Rough figures, taken from calculations and perturbed at random.

According to approximate HSE, the E(impurity in Si0.5Ge0.5) − E(impurity in Si) for As in place of Ge or Si at the interface of Si0.5Ge0.5 on Si(110) (1.19×10¹⁴ per cm²) (remark: the alloy is an ordered stand-in) equals -0.04 eV.
Next is a (11-22) grain boundary in Ru with S in hole 1, where approximate r²SCAN puts the segregation energy per defect at -0.78 eV.
We consider substitutional Ga on Si site 2 (1 Ge and 3 Si neighbors) in layer 3 of the a-Ti0.33(Si,Ge)0.67/Si0.5Ge0.5 interface (sample 4), for which the approximate r2SCAN (VASP, relaxed) E_seg relative to the bulk is -0.4 eV.
Using approximate PBE0, we find that the complex binding energy (energy cost of separating the pair) for Ga_{Mg}^+ + Ti_{Mg}^+ -> (Ga_{Mg}–Ti_{Mg})^2+ for Ga on Mg's site next to Ti on Mg's site in MgO (Fm-3m) is -0.99 eV.
